Estimated by a model fitted to DFT

formula	theory	remark	work of separation W_sep [J m-2]
hexagonal MoTe₂ (0001)/tetragonal CsN₃ (112) junction	ML-r²SCAN+rVV10	-	0.23
I-43m Pd16S7(110) on I-42d AgInTe2(110)	ML-r²SCAN+rVV10	this method failed a lab check: work of separation	1.61
Im-3m Li(100) on P-31c Ti3O(0001)	ML-r²SCAN+rVV10	-	1.82
hexagonal Sr (0001)/scheelite-type CaZnF₄ (112) junction	ML-r²SCAN+rVV10	this method failed a lab check: work of separation	1.59
α-Ti₃SiC₂ (101̄2)/β-WP₂ (010) junction	ML-r²SCAN+rVV10	-	2.09
tetragonal TiAl (101)/B2 HoRh (111) junction	ML-r²SCAN+rVV10	-	3.46
pyrochlore Bi₂Ir₂O₇ (100)/rock-salt TmN (100) junction	ML-r²SCAN+rVV10	this method failed a lab check: work of separation	1.47
cubic LaPb₃ (100)/cubic CoSi (100) junction	ML-r²SCAN+rVV10	-	2.15
C15 LuIr₂ (111)/orthorhombic Zr₃AlN (021) junction	ML-r²SCAN+rVV10	-	4.92
cubic Si (100)/SiO₂ (001) (I4̄2d) junction	ML-r²SCAN+rVV10	-	2.07
cubic RbGeI₃ (100)/tetragonal Ba₂ZrO₄ (001) junction	ML-r²SCAN+rVV10	-	0.54
Pm-3m MgAu(110) on I4/mmm MoSi2(001)	ML-r²SCAN+rVV10	-	2.32
I4/mcm V5Si3(101) on Cmc21 Si2N2O(110)	ML-r²SCAN+rVV10	this method failed a lab check: work of separation	2.74
Au (111)–Mo₂N (100) (anti-anatase structure) interface	ML-r²SCAN+rVV10	this method has passed no lab check, and failed one on pairs that react	2.65
Cd (0001)–RuO₂ (110) (rutile structure) interface	ML-r²SCAN+rVV10	this method has passed no lab check, and failed one on pairs that react	1.4
orthorhombic AgCuS (001)/cubic ZnSe (111)A junction	ML-r²SCAN+rVV10	-	1.51